crystal	symmetry	method	high-frequency dielectric constant
Ca$_{2}$GeO$_{4}$	Cmc2$_{1}$, no. 36	ML-r²SCAN0	3.3